Estimates, from a fitted model

For each compound: ML-estimated highest phonon frequency [cm⁻¹]; ML-estimated formation enthalpy per atom [eV/atom]; ML-estimated isotropic shear modulus [GPa]; ML-estimated Debye temperature θ_D [kelvins]
SmAu2Ge2: 240, -0.55, 32.0, 217
EuPd2O2: 460, -1.60, 41.2, 264
Cu1.08K0.72S: 310, -0.77, 18.0, 252
Ta5Sb3C: 530, -0.37, 70, 260
Ba2MnI6: 150, -1.66, 9.2, 123
RbSe3: 250, -0.57, 8.5, 154
hexagonal RbMgSb (P6_3/mmc, #194): 260, -0.65, 15.2, 217
Ga2GeO4: 830, -1.99, 31.3, 353
BaNiGa2O5: 830, -2.22, 51, 386
NI3: 790, 0.35, 5.3, 102
Rb3AsP3RhSe13: 470, -0.55, 8.5, 152
NaSc0.99Tl2Cr0.01F6: 510, -3.01, 21.8, 255
ordered NaI1.5Cl1.5: 240, -1.06, 4.49, 127
CaCd3Zr4O12: 730, -3.00, 73, 477
Na0.12Li2.88O4: 900, -1.39, 32.8, 592
Tb2MgCuO6: 660, -2.81, 75, 449
Ce0.9Nd0.1O1.875: 520, -3.80, 79, 446
F6GaNaRb2: 530, -3.12, 26.6, 345
Ca0.95Ba0.05GeO3: 820, -2.65, 101, 647
CrZnO4: 950, -1.72, 38.0, 435
Tl8Pt3SeCl24: 350, -0.85, 8.3, 137
Si(SeO3)2: 950, -1.57, 32.6, 392
H9C5P3: 3000, 0.07, 4.83, 250
KTaSiGe3O11: 1100, -2.41, 37.1, 396
SrCdO3: 720, -1.78, 37.4, 324
CaIr0.28Rh0.72O3: 680, -1.96, 65, 436
MgO2 (magnesium peroxide): 890, -2.08, 93, 816
Rb2PtBr6: 240, -1.19, 7.0, 124
MgTiS3: 390, -1.51, 35.0, 389
GdP3(BO3)4: 1500, -2.70, 38.1, 476
MgAg2O2: 540, -1.30, 33.8, 277
AlPH2O5: 2900, -2.38, 59, 682